ML estimates for materials that may not exist (not calculations)

Within ML-r2SCAN+rVV10, amorphous calcium-antimony-sulfur (12 at.% Ca, 39 at.% Sb and 49 at.% S) (remark: a learned potential made the glass) is found to have a Young's modulus E of 26.3 GPa.
Within ML-r2SCAN+rVV10, amorphous B21.4Hf15.5O63.1 (remark: a learned potential made the glass) is found to have a Young's modulus E of 86 GPa.